Machine-learning estimates, not calculations

Calculations on a complex of As replacing a Ge atom and Ca at a Ge site in diamond-cubic Ge (Fd-3m) with surrogate HSE06 (remark: shallow levels aren't counted) yield a thermodynamic charge transition level (+1/-1) from the valence band of 0.1 eV.
Calculations on Ni on interstitial sites in the 0 charge state in rhombohedral LaAlO3 with estimated HSE06 yield a migration energy of 1.13 eV.
With ML-estimated HSE06, we obtain for the Mg_Sn-Mo_Sn complex in rutile SnO2 (remark: shallow levels aren't counted) a (+2/+1) level measured from the valence band maximum of 0.11 eV.
With surrogate HSE06, we obtain for substitutional N on the Si sublattice paired with substitutional Ti on the Si sublattice in silicon (remark: shallow levels aren't counted) an energy of the +1/0 transition below the conduction band bottom of 0.71 eV.